Rough figures, taken from calculations and perturbed at random

According to approximate HSE06, a complex of a substitutional S impurity at the N site and a N vacancy (SN–VN) in wurtzite AlN in P6$_3$mc has a binding energy (positive if they attract) (S_N(0) + v_N(-1) → S_N–v_N(-1)) of 1.9 eV.
According to approximate HSE06, a complex of a substitutional S impurity at the O site and a substitutional Sc impurity at the Hf site (SO–ScHf) in baddeleyite-type HfO$_2$ (remark: the host may rearrange around S_O–Sc_Hf(+7); S_O–Sc_Hf(+7) may not be converged; S_O–Sc_Hf(+5) may not be converged; a level of S_O–Sc_Hf may be missing) has a transition level above valence band (+7/+5) of 0.19 eV.
At the approximate r²SCAN level, Mg migration by the vacancy mechanism in TiO2 in I41/amd (anatase, on Ti's site, paired with a vacancy of Ti, charge -6) (remark: The guest and the vacancy have formal charges of one sign, so they may repel, and be kept together only by the definition) shows a migration barrier (along [0 1 0]) of 2.12 eV.
At the approximate r²SCAN level, diffusion of Ag-site Pd via Ag vacancies in cubic Ag in Fm$\bar{3}$m (fcc) shows a migration barrier (in all three dimensions) of 0.84 eV.
According to approximate HSE06, a complex of a substitutional N impurity at the S site and a W vacancy (NS–VW) in 2H-WS$_2$ in P6$_3$/mmc has a binding energy (positive if they attract) (N_S(-1) + v_W(-1) → N_S–v_W(-2)) of -0.21 eV.
According to approximate HSE06, a complex of a substitutional Be impurity at the Ga site and a Ga vacancy (BeGa–VGa) in CuAu-I ordered GaInAs$_2$ (ordered mixed crystal) (remark: Be_Ga–v_Ga(0) can rearrange into a lower defect; the host may rearrange around Be_Ga–v_Ga(0); Be_Ga–v_Ga can rearrange into a lower defect; v_Ga can rearrange into a lower defect) has a binding energy (positive if they attract) (between neutral defects) of 0.41 eV.
At the approximate HSE06 level, a complex of a substitutional Y impurity at the Sn site and a H interstitial (Y$_\text{Sn}$–H$_\text{i}$) in tetragonal SnO shows a binding energy (positive if they attract) (between neutral defects) of 2.45 eV.
At the approximate HSE06 level, a complex of a substitutional F impurity at the N site and a substitutional O impurity at the N site (FN–ON) in wurtzite GaN in P6$_3$mc shows a binding energy (positive if they attract) (between neutral defects) of 0.98 eV.
At the approximate HSE06 level, Al on Zr's site next to Ti on Hf's site in HfZrO4 in Pc (an ordered alloy) shows a binding energy (positive if they attract) (Al_Zr(-1) + Ti_Hf(-1) → Al_Zr–Ti_Hf(-2)) of 0.09 eV.
According to approximate HSE06, a complex of a substitutional N impurity at the As site and a substitutional N impurity at the As site (NAs–NAs) in zinc-blende GaAs (remark: at or just beyond a band edge in HSE06) has a transition level below conduction band (0/-2) of -0.13 eV.
According to approximate r²SCAN, diffusion of Au-site Pt via Au vacancies in cubic Au in Fm$\bar{3}$m (fcc) has a migration barrier (in all three dimensions) of 0.6 eV.
According to approximate HSE06, a magnesium–oxygen divacancy (VMg–VO) in periclase (MgO) has a binding energy (positive if they attract) (v_Mg(-1) + v_O(+2) → v_Mg–v_O(+1)) of 2.54 eV.
According to approximate HSE06, a complex of a substitutional B impurity at the Si site and a Cu interstitial (B$_\text{Si}$–Cu$_\text{i}$) in low quartz (SiO$_2$) has a transition level below conduction band (+1/0) of 5.46 eV.
According to approximate HSE06, a complex of a substitutional C impurity at the Al site and a substitutional Mg impurity at the Al site (CAl–MgAl) in α-Al$_2$O$_3$ in R$\bar{3}$c (remark: C_Al–Mg_Al(-6) can rearrange into a lower defect; C_Al–Mg_Al(-6) has rearranged away from the named sites; the host may rearrange around C_Al–Mg_Al(-6); some electrons of C_Al–Mg_Al(-6) may be the host's own; C_Al–Mg_Al(-6) may not be converged; the host may rearrange around C_Al(-3)) has a binding energy (positive if they attract) (C_Al(-3) + Mg_Al(-1) + 2 e⁻ → C_Al–Mg_Al(-6)) of -0.17 eV.
At the approximate r²SCAN level, Ru migration by the interstitial mechanism in ZnS in F-43m (zinc-blende, charge +2) (remark: If the spin changes on the way, to 2 unpaired electrons, the barrier in r2SCAN in the smaller cell could be as low as 1.80 eV; If the spin changes on the way, to 4 unpaired electrons, the barrier in r2SCAN could be as low as 1.71 eV; If the spin changes on the way, to 4 unpaired electrons, the barrier in HSE06 could be as low as 1.87 eV) shows a migration barrier (in all three dimensions) of 2.19 eV.
At the approximate HSE06 level, diffusion of O-site Cl via O vacancies in cubic Sc$_2$O$_3$ in Ia$\bar{3}$ (bixbyite, charge state +3) shows a migration barrier (in all three dimensions) of 2.36 eV.